Machine-learning estimates, not calculations

compound  method  remark  result
α-MoB-type WB(112) covered by Cu(111)  ML-r²SCAN+rVV10  this method has passed no lab check, and failed one on pairs that react  interfacial cleavage energy 3.39 J m-2
P6/mmm YB2(10-11) on I4/mmm In(110)  ML-r²SCAN+rVV10  -  work of separation (WoS) 1.84 J m-2
MgF2(100)/CuRhO2(01-12) interface  ML-r²SCAN+rVV10  -  work of separation (WoS) 0.85 J m-2
VSi-terminated A15-type V3Si(001) covered by Sn(100)  ML-r²SCAN+rVV10  this method has passed no lab check, and failed one on pairs that react  interfacial cleavage energy 2.41 J m-2
Sr2Nb5O9(001)/tetragonal BaTiO3(100) interface  ML-r²SCAN+rVV10  this method failed a lab check: work of separation  work of separation (WoS) 3.36 J m-2
VRh3(100)/LiF(100) interface  ML-r²SCAN+rVV10  this method failed a lab check: work of separation  work of separation (WoS) 0.5 J m-2
FeCo(110)/Cu2HgSiS4(010) interface  ML-r²SCAN+rVV10  this method failed a lab check: work of separation  work of separation (WoS) 1.96 J m-2
Ti3SiC2(10-12)/AlB2(10-12) interface  ML-r²SCAN+rVV10  -  work of separation (WoS) 3.49 J m-2
TiN(100)/WC(10-10) interface  ML-r²SCAN+rVV10  -  work of separation (WoS) 2.12 J m-2
P6/mmm AlB2(0001) on P2/c ScTaO4(110)  ML-r²SCAN+rVV10  this method failed a lab check: work of separation  work of separation (WoS) 1.03 J m-2
Na(110)/Li(110) interface  ML-r²SCAN+rVV10  -  work of separation (WoS) 0.66 J m-2
C2/m Ni3Sn4(001) on P6/mmm YSi2(10-10)  ML-r²SCAN+rVV10  -  work of separation (WoS) 2.1 J m-2
TiSe(10-10)/CdTe(100) interface  ML-r²SCAN+rVV10  this method failed a lab check: work of separation  work of separation (WoS) 1.08 J m-2
Pd3Sn(100)/Ni3Sn4(001) interface  ML-r²SCAN+rVV10  -  work of separation (WoS) 3.59 J m-2
Al-terminated 211 MAX-type Ti2AlN(0001) covered by W(110)  ML-r²SCAN+rVV10  this method has passed no lab check, and failed one on pairs that react  interfacial cleavage energy 4.77 J m-2
ruthenium diboride-type RuB2(110) covered by Ni(111)  ML-r²SCAN+rVV10  this method has passed no lab check, and failed one on pairs that react  interfacial cleavage energy 4.35 J m-2
NiSb(10-10)/CuAl(10-1) interface  ML-r²SCAN+rVV10  -  work of separation (WoS) 2.33 J m-2
P4/nmm Ta2Se(001) on Fm-3m Au(100)  ML-r²SCAN+rVV10  -  work of separation (WoS) 0.9 J m-2
P4/mmm PdHg(111) on Cmcm YGe3(010)  ML-r²SCAN+rVV10  -  work of separation (WoS) 2.97 J m-2
TiIr3(100)/Cs2S(100) interface  ML-r²SCAN+rVV10  this method failed a lab check: work of separation  work of separation (WoS) 0.67 J m-2
Ag2BaGeS4(110)/Te2O5(100) interface  ML-r²SCAN+rVV10  -  work of separation (WoS) 1.08 J m-2
P4/mcc NbTe4(100) on Pmn21 Ag3PS4(100)  ML-r²SCAN+rVV10  this method failed a lab check: work of separation  work of separation (WoS) 0.53 J m-2
Fe(110)/SrHfO3(001) interface  ML-r²SCAN+rVV10  this method failed a lab check: work of separation  work of separation (WoS) 1.65 J m-2
AgCl(100)/NaLuS2(10-14) interface  ML-r²SCAN+rVV10  -  work of separation (WoS) 1.05 J m-2
Ta(100)/Rh2P(111) interface  ML-r²SCAN+rVV10  -  work of separation (WoS) 4.43 J m-2
P212121 Rb2S5(001) on Pnma Ca3SiO(001)  ML-r²SCAN+rVV10  -  work of separation (WoS) 1.88 J m-2
Fe(110)/KYS2(10-14) interface  ML-r²SCAN+rVV10  this method failed a lab check: work of separation  work of separation (WoS) 1.07 J m-2
Pnma Nb2C(100) on P63/mmc Ru(0001)  ML-r²SCAN+rVV10  -  work of separation (WoS) 3.93 J m-2
NdSe(100)/Mo2B(211) interface  ML-r²SCAN+rVV10  -  work of separation (WoS) 2.28 J m-2
LaLuO3(100)/Ge3N4(10-10) interface  ML-r²SCAN+rVV10  -  work of separation (WoS) 2.3 J m-2
Nb5N6(0001)/Al(100) interface  ML-r²SCAN+rVV10  -  work of separation (WoS) 2 J m-2
InGaO3(0001)/SrZnO2(100) interface  ML-r²SCAN+rVV10  -  work of separation (WoS) 1.45 J m-2